Surrogate-model predictions

estimated r²SCAN+rVV10 predicts that a cubic Mo3Ga(100)/trigonal Ti6O(10-10) junction has a work of interfacial separation of 4.89 J m⁻².
estimated r²SCAN+rVV10 gives a monoclinic YTaO4(001)/orthorhombic BiVO4(010) junction a work of interfacial separation of 1.75 J m⁻².